Estimates from a network trained on simulations (not first-principles results).

[ML-HSE06] Ba1 Hf2 O5 in C2/m, no. 12, substitutional manganese impurity at the hafnium site (remark: further charges may be stable): (0/+) charge transition level above the VBM = 0.45 eV
[ML-r²SCAN with HSE06 band edges] Dy1 O2 Rb1 in R3̄m, no. 166, substitutional nitrogen impurity at the oxygen site (remark: further charges may be stable; 4f levels left out): (0/+) charge transition level above the VBM = 1.38 eV
[ML-r²SCAN+rVV10 with HSE06 band edges] Ga1 N1 in F4̄3m, no. 216, substitutional silicon impurity at the gallium site (remark: further charges may be stable): (0/+) charge transition level above the VBM = 2.97 eV
[ML-r²SCAN with HSE06 band edges] CsScMo2O8 in P-3m1, Ba on Cs's site (remark: further charges may be stable): (0/+) charge transition level above the VBM = 4.11 eV
[ML-HSE06] Ti2V2O7 in C2/m, interstitial Ti (remark: further charges may be stable): (0/+) charge transition level above the VBM = 2.74 eV
[ML-r²SCAN+rVV10 with HSE06 band edges] S2 Zr1 in R3̄m, no. 166, hydrogen interstitial (remark: further charges may be stable): (0/+) charge transition level above the VBM = 1.65 eV
[ML-HSE06] Ce1 N2 Te1 Th1 in I4mm, no. 107, nitrogen-site vacancy (remark: further charges may be stable): (0/+) charge transition level above the VBM = 1.30 eV
[ML-HSE06] NiC2O4 in P21/c, C vacancy (remark: further charges may be stable): (0/+) charge transition level above the VBM = 0.96 eV
[ML-r²SCAN with HSE06 band edges] CdSnPt2 in I-42d, Pt vacancy (remark: further charges may be stable): (0/+) charge transition level above the VBM = 0.42 eV
[ML-HSE06] Cu3 Sb4 Y3 in I4̄3d, no. 220, substitutional praseodymium impurity at the copper site (remark: further charges may be stable; 4f levels left out): (0/+) charge transition level above the VBM = 0.61 eV
[ML-DD-RSH-CAM] As2 Ge2 S7 in Pc, no. 7, sulfur self-interstitial (remark: further charges may be stable): (0/+) charge transition level above the VBM = 0.92 eV
[ML-HSE06] Y2(CO3)3 in I213, F on O's site (remark: further charges may be stable): (0/+) charge transition level above the VBM = 4.48 eV
[ML-r²SCAN+rVV10 with HSE06 band edges] ordered BaSe₀.₅S₀.₅ in R3̄m, no. 166, substitutional fluorine impurity at the selenium site (remark: further charges may be stable): (0/+) charge transition level above the VBM = 2.89 eV
[ML-DD-RSH-CAM] C₁₀H₈Br₂CdI₂N₂ in P2₁/c, no. 14, hydrogen-site vacancy (remark: further charges may be stable): (0/+) charge transition level above the VBM = 2.15 eV
[ML-DD-RSH-CAM] C-type Dy₂O₃, oxygen-site vacancy (remark: further charges may be stable; 4f levels left out): (0/+) charge transition level above the VBM = 5.15 eV
[ML-r²SCAN with HSE06 band edges] Ba3 F3 Sb1 in P2₁/m, no. 11, substitutional lanthanum impurity at the barium site (remark: further charges may be stable): (0/+) charge transition level above the VBM = 1.50 eV
[ML-r²SCAN with HSE06 band edges] C3 Co2 O9 in I2₁3, no. 199, oxygen self-interstitial (remark: further charges may be stable): (0/+) charge transition level above the VBM = 1.47 eV
[ML-r²SCAN with HSE06 band edges] Nb3 O6 Y1 in P1, no. 1, yttrium self-interstitial (remark: further charges may be stable): (0/+) charge transition level above the VBM = 1.09 eV
[ML-r²SCAN with HSE06 band edges] Al1 As1 O4 in C2/c, no. 15, substitutional nitrogen impurity at the oxygen site (remark: further charges may be stable): (0/+) charge transition level above the VBM = 1.40 eV
[ML-HSE06] ordered Mg₀.₂₅Zn₀.₇₅Se in I4̄2m, no. 121, selenium self-interstitial (remark: further charges may be stable): (0/+) charge transition level above the VBM = 0.39 eV
[ML-HSE06] Be1 Li1 P1 in P4/nmm, no. 129, substitutional carbon impurity at the phosphorus site (remark: further charges may be stable): (0/+) charge transition level above the VBM = 0.01 eV
[ML-HSE06] As4 Ba2 Sr1 in Fdd2, no. 43, substitutional nitrogen impurity at the arsenic site (remark: further charges may be stable): (0/+) charge transition level above the VBM = 0.37 eV
[ML-r²SCAN with HSE06 band edges] B7 Ga1 N8 in P6₃/mmc, no. 194, nitrogen antisite on the gallium site (remark: further charges may be stable): (0/+) charge transition level above the VBM = 1.42 eV
[ML-r²SCAN with HSE06 band edges] O8 Sr6 Zr1 in Fm3̄m, no. 225, substitutional germanium impurity at the zirconium site (remark: further charges may be stable): (0/+) charge transition level above the VBM = 1.00 eV